Approximate values from a learned model (not first-principles results).

With ML-r2SCAN meta-GGA, we obtain for the tetragonal Li1 Se2 Y1(001) surface [I41/amd] a VBM depth below vacuum of 5.24 eV.
Calculations on the (100) surface of K8ZrSi3TeMo3O24 [Fm-3m] with ML-r2SCAN meta-GGA yield a VBM depth below vacuum of 4.64 eV.
Calculations on the rhombohedral Cl2 F16 O8 Pb9(01-12) surface [R-3] with ML-r2SCAN+rVV10 yield a VBM depth below vacuum of 7.27 eV.
Calculations on the (120) face of orthorhombic BiBO3 (bismuth orthoborate) [Pnma] with ML-r2SCAN meta-GGA yield a VBM depth below vacuum of 5.91 eV.
With ML-r2SCAN meta-GGA, we obtain for the (100) face of monoclinic NdTaO4 (neodymium tantalate) [P21/c] (remark: 4f levels left out) a VBM depth below vacuum of 6.10 eV.
Calculations on the orthorhombic Ag3 Mg2 Na2 S14 Tl5 Zn2(001) surface [C222] with ML-r2SCAN meta-GGA yield a VBM depth below vacuum of 5.18 eV.
With ML-r2SCAN meta-GGA, we obtain for the (40-41) surface of ThP2O7 [R-3] a VBM depth below vacuum of 7.41 eV.
Calculations on the (001) surface of Sr4CrAsO8 [P-1] with ML-r2SCAN+U+rVV10 yield a VBM depth below vacuum of 3.05 eV.
With ML-r2SCAN meta-GGA, we obtain for the (110) surface of WO3(N2O4) [P1] a VBM depth below vacuum of 8.09 eV.
With ML-r2SCAN meta-GGA, we obtain for the cubic Na3 Se4 Ta1(100) surface [I-43m] a VBM depth below vacuum of 5.86 eV.
With ML-r2SCAN+U+rVV10, we obtain for the wolframite nickel(II) tungstate(32-1) surface a VBM depth below vacuum of 7.32 eV.
Calculations on the (22-1) face of monoclinic Y2WO6 (yttrium oxytungstate) [C2/c] with ML-r2SCAN meta-GGA yield a VBM depth below vacuum of 6.64 eV.
With ML-r2SCAN meta-GGA, we obtain for the (100) surface of Bi2CdGeO6 [P21/c] a VBM depth below vacuum of 5.72 eV.
With ML-r2SCAN+rVV10, we obtain for the orthorhombic Cs3 Te3 Y1(221) surface [Cmc21] a VBM depth below vacuum of 3.71 eV.
With ML-r2SCAN meta-GGA, we obtain for the cubic Al6 Mg4 O13(110) surface [I-43m] a VBM depth below vacuum of 6.09 eV.
With ML-r2SCAN meta-GGA, we obtain for the (111) face of cubic As2O5 (arsenic(V) oxide) [Pm-3m] a VBM depth below vacuum of 8.24 eV.